Surrogate-model predictions

ML-predicted r2SCAN+rVV10 run on TaN (10-11) (P-62m) on an Ir2Si (010) substrate finished: work of separation = 3.65 J/m²
ML-predicted r2SCAN+rVV10 run on Cu3Sn (001) on a Bi2TeO6 (110) substrate (remark: this method failed a lab check: work of separation) finished: work of separation = 1.46 J/m²